Na3Al3SnS8 in R-3m | ML-r2SCAN shifted to the HSE06 gap | direct absorption at 589 nm: 0 per μm
NbCrAg6 in P4/mmm | ML-DFT (r2SCAN) | largest spin moment within a sphere: 3.7 μB
BaAl2Se4 in Cc | ML-r2SCAN+rVV10 | elastic constant (C33): 56 GPa
Nb5CrRu4 in P4/mmm | ML-DFT (r2SCAN) | mean field temperature: 162 K
SrLaAgSe3 in Cmcm | ML-r2SCAN+rVV10 | isochoric specific heat at 298 K: 0.25 J/(g K)
BaIn2P2 in P21/m | ML-r2SCAN+rVV10 shifted to the HSE06 gap | birefringence at long wavelengths: 0.14
KNa2Sc3Si2O10 in C2 | ML-DFT (r2SCAN) | density: 3.3 g/cm³
SrYMnTaO6 in P21 | ML-DFT (r2SCAN) | largest atomic moment: 4 μB
Na2InGaTe4 in I-4 | ML-r2SCAN+rVV10 shifted to the HSE06 gap | birefringence at long wavelengths: 0.06
LaGdO2Te in I4mm | ML-DFT (r2SCAN) | highest longitudinal phonon frequency at gamma: 528 cm-1
Y2Hf3Al12CoPd6 in P4mm | ML-DFT (r2SCAN) | unscreened plasma energy of free electrons: 3.5 eV
Cu5Mg9BeAl5S20 in I-4 | ML-r2SCAN+rVV10 | net magnetic moment: 0.00 μB per atom